Learned estimates of DFT results for materials that may not exist (not simulated directly):

Calculations on amorphous Si68Y32 oxynitride with 29% N with ML-hybrid DFT (HSE06) (remark: a learned potential made the glass) yield a predicted band gap including tail states of 4.60 eV.

With ML-hybrid DFT (HSE06), we obtain for a-Si0.55Sr0.16Al0.14Ta0.15O1.274N0.381 (remark: a learned potential made the glass) a predicted band gap including tail states of 4.02 eV.

Calculations on amorphous As66La34 oxynitride with 20% N with ML-hybrid DFT (HSE06) (remark: a learned potential made the glass) yield a predicted band gap including tail states of 3.84 eV.

Calculations on amorphous Ge23Se77 with ML-r2SCAN+D3 (remark: a learned potential made the glass) yield a predicted electronic band gap ignoring tail states of 1.78 eV.

Calculations on amorphous Y53As47 oxynitride with 23% N with ML-hybrid DFT (HSE06) (remark: a learned potential made the glass) yield a predicted band gap including tail states of 3.86 eV.

Calculations on amorphous Sr46Al34Si20 oxide with ML-hybrid DFT (HSE06) (remark: a learned potential made the glass) yield a predicted band gap including tail states of 4.96 eV.

Calculations on a-Ge15As34Te12Se39 with ML-hybrid DFT (HSE06) (remark: a learned potential made the glass) yield a predicted electronic band gap ignoring tail states of 1.88 eV.

Calculations on amorphous 62.1TeO2·20.7La2O3·17.2Y2O3 with ML-DFT (r2SCAN) (remark: a learned potential made the glass) yield a predicted band gap including tail states of 2.98 eV.

With ML-hybrid DFT (HSE06), we obtain for amorphous Si93Sc7 oxynitride with 19% N (remark: a learned potential made the glass) a predicted band gap including tail states of 4.65 eV.

With ML-hybrid DFT (HSE06), we obtain for amorphous Al73Si22Y5 oxide (remark: a learned potential made the glass) a predicted band gap including tail states of 5.45 eV.

Calculations on amorphous Si93Y7 oxynitride with 11% N with ML-hybrid DFT (HSE06) (remark: a learned potential made the glass) yield a predicted band gap including tail states of 5.06 eV.

Calculations on amorphous 69.9SiO2·20.5Ta2O5·9.6TiO2 with ML-DFT (r2SCAN) (remark: a learned potential made the glass) yield a predicted band gap including tail states of 3.77 eV.